Calculated results with some random noise added

{"formula": "monoclinic HfO2", "sg": "P21/c", "case": "La on Hf's site next to S on O's site", "xc": "approximate HSE06", "remark": "the host may rearrange around La_Hf–S_O(+3); a level of La_Hf–S_O may be missing", "complex binding energy (La_Hf^-1 + S_O^+4 → (La_Hf–S_O)^+3, energy released on pairing) [eV]": 1.35}
{"formula": "sapphire (Al2O3)", "case": "C_Al–Cl_O center", "xc": "approximate HSE06", "remark": "C_Al–Cl_O(-3) has rearranged away from the named sites; C_Al–Cl_O can rearrange into a lower defect; the host may rearrange around C_Al(-3)", "complex binding energy (C_Al^-3 + Cl_O^+1 + e⁻ → (C_Al–Cl_O)^-3, energy released on pairing) [eV]": 4.94}
{"formula": "orthorhombic YF3", "sg": "Pnma", "case": "Hf interstitial migration, +2 charge state", "xc": "approximate r²SCAN", "remark": "At the highest saddle the closed shell isn't the lowest electronic state", "migration energy along [0 1 0] [eV]": 1.13}
{"formula": "c-Si", "case": "Ge_Si–Li_i center", "xc": "approximate HSE06", "complex binding energy (neutral pair from neutral constituents, energy released on pairing) [eV]": 0.2}
{"formula": "Pt", "sg": "Fm-3m", "case": "Al migration by the vacancy mechanism, fcc, on Pt's site, paired with a vacancy of Pt", "xc": "approximate r²SCAN", "3D migration barrier [eV]": 0.63}
{"formula": "bulk 2H-WS2", "sg": "P63/mmc", "case": "Ag interstitial migration, +1 charge state", "xc": "approximate r²SCAN", "migration barrier in the (0 0 1) plane [eV]": 0.45}
{"formula": "monoclinic ZrO2", "case": "N_O–Ti_Zr center", "xc": "approximate HSE06", "(+2/-1) CTL below the CBM [eV]": 3.67}
{"formula": "4H-SiC", "sg": "P63mc", "case": "B on C's site next to interstitial F", "xc": "approximate HSE06", "remark": "B_C–F_i(+4) may not be converged", "complex binding energy (B_C^+1 + F_i^+1 + 2 h⁺ → (B_C–F_i)^+4, energy released on pairing) [eV]": 2.33}
{"formula": "α-quartz SiO2", "case": "B_Si–B_Si center", "xc": "approximate HSE06", "complex binding energy (EF at midgap, energy released on pairing) [eV]": -1.87}
{"formula": "wurtzite GaN", "sg": "P63mc", "case": "Ca_Ga–Mn_Ga center", "xc": "approximate HSE06", "complex binding energy (Ca_Ga^-1 + Mn_Ga^-1 → (Ca_Ga–Mn_Ga)^-2, energy released on pairing) [eV]": -0.55}
{"formula": "wurtzite AlN", "case": "C_N–Y_Al center", "xc": "approximate HSE06", "remark": "C_N–Y_Al(+4) may not be converged; C_N(+4) may not be converged", "complex binding energy (C_N^+4 + Y_Al^0 → (C_N–Y_Al)^+4, energy released on pairing) [eV]": 1.82}
{"formula": "CaF2", "sg": "Fm-3m", "case": "Y on Ca's site next to interstitial H", "xc": "approximate HSE06", "complex binding energy (neutral pair from neutral constituents, energy released on pairing) [eV]": 4.04}
{"formula": "sinoite (Si2N2O)", "case": "Al_Si–B_Si center", "xc": "approximate HSE06", "(+1/0) CTL above the VBM [eV]": 0.16}
{"formula": "rock salt TiN", "sg": "Fm-3m", "case": "diffusion of Ti-site Nb via Ti vacancies", "xc": "approximate r²SCAN", "3D migration barrier [eV]": 4.73}
{"formula": "monoclinic ordered Hf0.5Zr0.5O2", "sg": "Pc", "case": "N_O center, ordered alloy", "xc": "approximate HSE06", "(+3/+2) CTL below the CBM [eV]": 3.53}
{"formula": "monoclinic InGaZnO4", "sg": "P2/m", "case": "N_O–W_In center, ordered alloy", "xc": "approximate HSE06", "complex binding energy (N_O^0 + W_In^+2 → (N_O–W_In)^+2, energy released on pairing) [eV]": 2.02}
{"formula": "rock salt MgO", "case": "Li_Mg–V_Mg center", "xc": "approximate HSE06", "complex binding energy (Li_Mg^-1 + V_Mg^-2 → (Li_Mg–V_Mg)^-3, energy released on pairing) [eV]": -0.55}
{"formula": "tetragonal HfSiO4", "sg": "I41/amd", "case": "V_Si–H_i center", "xc": "approximate HSE06", "remark": "the host may rearrange around v_Si–H_i(+1); v_Si(+2) can rearrange into a lower defect; the host may rearrange around v_Si(+2); v_Si can rearrange into a lower defect", "complex binding energy (EF at the VBM, energy released on pairing) [eV]": 2.05}
{"formula": "hexagonal La2O3", "sg": "P-3m1", "case": "Sr on La's site next to interstitial H", "xc": "approximate HSE06", "complex binding energy (Sr_La^-1 + H_i^-1 → (Sr_La–H_i)^-2, energy released on pairing) [eV]": 0}
{"formula": "rutile (TiO2)", "case": "H_i–H_i center", "xc": "approximate HSE06", "remark": "sensitive to the host's soft mode", "(+2/0) CTL below the CBM [eV]": 0.37}
{"formula": "bcc W", "sg": "Im-3m", "case": "diffusion of W-site Au via W vacancies", "xc": "approximate r²SCAN", "3D migration barrier [eV]": 1.73}
{"formula": "β-Ga2O3", "sg": "C2/m", "case": "Hf interstitial migration, +4 charge state", "xc": "approximate r²SCAN", "remark": "In r2SCAN a form with the displaced host atom further from the guest, or the host further rearranged, lies up to 0.4 eV below the lowest compact form", "migration energy along [0 0 1] [eV]": 1.65}
{"formula": "cubic In2O3", "case": "N_O–V_In center", "xc": "approximate HSE06", "complex binding energy (EF at the CBM, energy released on pairing) [eV]": 1.51}
{"formula": "cubic Y2O3", "sg": "Ia-3", "case": "Ca on Y's site next to Si on Y's site", "xc": "approximate HSE06", "remark": "the host may rearrange around Ca_Y–Si_Y(+2)", "complex binding energy (Ca_Y^0 + Si_Y^+2 → (Ca_Y–Si_Y)^+2, energy released on pairing) [eV]": 0.83}
{"formula": "α-Ge", "case": "Bi_Ge–Ga_Ge center", "xc": "approximate HSE06", "complex binding energy (EF at the CBM, energy released on pairing) [eV]": 0.64}
{"formula": "beta-Si3N4", "sg": "P63/m", "case": "O_N–H_i center", "xc": "approximate HSE06", "remark": "the host may rearrange around O_N–H_i(0)", "(0/-2) CTL above the VBM [eV]": 5.54}
{"formula": "rhombohedral LaAlO3", "sg": "R-3c", "case": "F_O–Hf_Al center", "xc": "approximate HSE06", "complex binding energy (EF at the CBM, energy released on pairing) [eV]": -0.81}
{"formula": "zinc blende GaAs", "case": "V_Ga–H_i center", "xc": "approximate HSE06", "remark": "v_Ga–H_i can rearrange into a lower defect; v_Ga can rearrange into a lower defect", "complex binding energy (V_Ga^-1 + H_i^+1 → (V_Ga–H_i)^0, energy released on pairing) [eV]": 1.79}
{"formula": "α-SnO", "sg": "P4/nmm", "case": "In on Sn's site next to Na on Sn's site", "xc": "approximate HSE06", "complex binding energy (In_Sn^-1 + Na_Sn^-1 → (In_Sn–Na_Sn)^-2, energy released on pairing) [eV]": -0.58}
{"formula": "cubic CdTe", "case": "Cl_Te–V_Te center", "xc": "approximate HSE06", "remark": "the host may rearrange around Cl_Te–v_Te(-1)", "complex binding energy (EF at the CBM, energy released on pairing) [eV]": 0.47}
{"formula": "CuAu-type In0.5Ga0.5As", "case": "V_As–V_In center, ordered alloy", "xc": "approximate HSE06", "remark": "v_In can rearrange into a lower defect", "complex binding energy (EF at the CBM, energy released on pairing) [eV]": 1.46}
{"formula": "zinc blende Si0.5Ge0.5", "case": "C_Si–Sb_Si center, ordered alloy", "xc": "approximate HSE06", "remark": "C_Si–Sb_Si(+1) can rearrange into a lower defect; C_Si(0) can rearrange into a lower defect", "complex binding energy (EF at the CBM, energy released on pairing) [eV]": -0.16}